Estimates for ideal, clean interfaces

| Crystal | Method | Remark | Work of separation [J/m²] |
|---|---|---|---|
| hexagonal Ti (0001) grown on cubic Li<sub>2</sub>S (111) | ML-estimated r2SCAN+rVV10 | this method failed a lab check: work of separation | 0.92 |
| bcc V (111) grown on hexagonal ZrNi<sub>3</sub> (10-10) | ML-estimated r2SCAN+rVV10 | - | 4.74 |
| hcp Os (0001) grown on cubic RuAl (100) | ML-estimated r2SCAN+rVV10 | - | 5.52 |
| Cu<sub>3</sub>Au (111)/HfGeO<sub>4</sub> (112) | ML-estimated r2SCAN+rVV10 | this method failed a lab check: a work of adhesion's change between two substrates | 1.54 |
| cubic KHgF<sub>3</sub> (100) grown on TiO<sub>2</sub> (100) [P4<sub>2</sub>/mnm] | ML-estimated r2SCAN+rVV10 | - | 1.43 |
| tetragonal Co<sub>2</sub>B (101) grown on trigonal ZrS<sub>2</sub> (0001) | ML-estimated r2SCAN+rVV10 | this method failed a lab check: work of separation | 1.32 |
| Fd-3m Bi2Ir2O7(100) on Pnma HfSi(210) | ML-estimated r2SCAN+rVV10 | - | 2.96 |
| Pm-3m YAg(111) on P63/mmc AlTi4N3(0001) | ML-estimated r2SCAN+rVV10 | - | 3.13 |